Estimated by a model fitted to DFT

ML-predicted DFT-HSE06 gives a pair made of a P-on-O substitution and a vanadium interstitial defect in orthorhombic HfO2 (hafnium(IV) oxide) in Pca21, orthorhombic an association energy (P_O^- + vanadium_i^- -> (P_O–vanadium_i)^2-, isolated defects minus complex) of 0.53 eV.
estimated DFT-r2SCAN gives Si-vacancy-assisted migration of Si-site Zn in 4H-carborundum (charge state +1) a migration barrier of 4.34 eV.
ML-predicted DFT-HSE06 gives Nb_Al–Ti_Al in alpha-aluminum(III) oxide (remark: shallow levels aren't counted) an E_c − ε(3+/2+) of 4.97 eV.
ML-estimated DFT-HSE06 gives Ba_Ga–V_Ga in GaN (gallium mononitride) (remark: shallow levels aren't counted) an ε(0/-) − E_v of 1.75 eV.
estimated DFT-r2SCAN gives interstitial Pd (Pd_i) diffusion in AlN (aluminium nitride) (charge state +2) a migration barrier of 1.53 eV.